At the ML-PBE0 level, Li$_{4}$CoH$_{6}$ (space group P4/mnc, No. 128) shows a predicted E$_{gap}$ of 0.94 eV.
According to ML-HSE06 hybrid DFT, Mg3Mn2BeTe6 (space group P2/m) has a predicted E$_{gap}$ of 1.67 eV.
According to ML-PBE0, BaIn$_{2}$O$_{4}$ (space group Pnma, No. 62) has a predicted E$_{gap}$ of 4.04 eV.
According to ML-HSE06 hybrid DFT, RbK₂Mg₂Br₇ (space group I4/mmm) has a predicted E$_{gap}$ of 4.85 eV.
According to ML-HSE06 hybrid DFT, ZrSiIn (space group P6$_{3}$mc, No. 186) has a predicted E$_{gap}$ of 0.00 eV.
At the ML-HSE06+D3 level, PbSn$_{3}$O$_{8}$ (space group P-3m1, No. 164) shows a predicted E$_{gap}$ of 2.41 eV.
According to ML-HSE06 hybrid DFT, Sn$_{15}$Zr$_{16}$SO$_{48}$ (space group Cm, No. 8) has a predicted E$_{gap}$ of 2.54 eV.
According to ML-HSE06 hybrid DFT, C$_{9}$H$_{18}$BrNO$_{2}$ (space group P6$_{4}$, No. 172) has a predicted E$_{gap}$ of 6.18 eV.
According to ML-HSE06 hybrid DFT, ordered Zr$_{0.25}$Ti$_{0.75}$O$_{2}$ (space group C2/c, No. 15) has a predicted E$_{gap}$ of 4.20 eV.
According to ML-HSE06 hybrid DFT, Ba$_{6}$Bi$_{3}$O (space group Cmc2$_{1}$, No. 36) has a predicted E$_{gap}$ of 0.00 eV.
According to ML-HSE06 hybrid DFT, LaWO$_{2}$N (space group Pnma, No. 62) has a predicted E$_{gap}$ of 0.14 eV.
At the ML-HSE06 hybrid DFT level, Li$_{6}$LaAs$_{3}$ (space group R-3m, No. 166) shows a predicted E$_{gap}$ of 0.97 eV.
According to ML-HSE06 hybrid DFT, C$_{12}$H$_{10}$O$_{12}$Pb$_{3}$ (space group C2/c, No. 15) has a predicted E$_{gap}$ of 4.85 eV.
At the ML-HSE06 hybrid DFT level, BaPtO2 (space group Pmmn) shows a predicted E$_{gap}$ of 2.07 eV.
At the ML-HSE06 hybrid DFT level, SrMg$_{3}$Al$_{8}$ (space group P3m1, No. 156) shows a predicted E$_{gap}$ of 0.00 eV.
At the ML-HSE06 hybrid DFT level, Mg$_{2}$YMoO$_{6}$ (space group P1, No. 1) shows a predicted E$_{gap}$ of 1.80 eV.